Rough figures, taken from calculations and perturbed at random.

With approximate DFT (r2SCAN), the lowest energy found at a separation of 3.85 Å relative to the nearest-neighbor pair (charge state -2) for the Mg(Al)–Mg(Al) center in α-Al2O3 is about -0.02 eV.
For the Si(Ga)–S(N) center in α-GaN, the lowest energy found at a separation of 3.74 Å relative to the nearest-neighbor pair (charge state +2) at the approximate DFT (r2SCAN) level of theory is -0.4 eV.
As for the Si(In)–P(In) center in zinc blende InP, the lowest energy found at a separation of 5.91 Å relative to the nearest-neighbor pair (charge state +3) with approximate DFT (r2SCAN) comes out at about -0.4 eV.
Within the approximate DFT (r2SCAN) approximation, the lowest energy found at a separation of 4.54 Å relative to the nearest-neighbor pair (charge state -2) for the Li(Ga)–As(N) center in hexagonal GaN (remark: As_N–Li_Ga can rearrange into a lower defect) takes the value about 0.5 eV.
Property: lowest energy found at a separation of 4.77 Å relative to the nearest-neighbor pair (charge state 0); system: the La(Hf)–F(O) center in monoclinic HfO2 (P21/c, No. 14); approximate DFT (r2SCAN) value: 0.5 eV.
